Estimated by a model fitted to DFT

formula & symmetry & system & theory & remark & result \\
\hline
diamond-cubic silicon & Fd-3m, cubic & Hf hopping between interstitial positions, 4+ charge state & ML-predicted HSE06 & - & migration barrier 1.78 eV \\
ordered ferroelectric HZO & Pc, monoclinic & Al hopping between interstitial positions, 1+ charge state & ML-estimated r2SCAN & - & migration barrier 1.97 eV \\
wurtzite gallium nitride & P6_3mc, hexagonal & vacancy-assisted diffusion of substitutional Re on Ga sites, 1- charge state & surrogate HSE06 & - & migration barrier 3.05 eV \\
m-hafnia & - & Re_{Hf}-Cr_{i} complex & ML-predicted HSE06 & - & binding energy of the complex (Fermi level at the host's own trapped hole's level, isolated defects minus complex) -2.72 eV \\
sapphire (aluminum oxide) & - & P_{Al}-C_{i} complex & surrogate HSE06 & shallow levels aren't counted & trap depth Ec − Et (4+/3+) 6.38 eV \\
2H-tungsten diselenide & - & Mg_{W}-P_{Se} complex & ML-HSE06 & - & binding energy of the complex ((Mg_{W}-P_{Se})^• formed from Mg_{W}^× + P_{Se}^× + h⁺, isolated defects minus complex) 0.82 eV \\
β-Ga2O3 & C2/m & vacancy of O next to interstitial Li & ML-predicted HSE06 & - & binding energy of the complex (Fermi level at the conduction band minimum, isolated defects minus complex) 0.17 eV \\
4H-SiC & P63mc & As on Si's site next to F on Si's site & ML-predicted HSE06 & - & binding energy of the complex ((As_{Si}-F_{Si})′ formed from As_{Si}^• + F_{Si}′′, isolated defects minus complex) 1.6 eV \\